Calculated results with some random noise added

4H-SiC [P63mc], Cl occupying one C site in the first coordination shell of a single Sc atom replacing Si
functional: approximate HSE06
transition level above valence band (+1/0): 2.48 eV